{"compound": "Ir8Sr3Te6", "space_group": "No. 69", "method": "ML-r²SCAN", "bare Drude plasma energy [eV]": 2.00}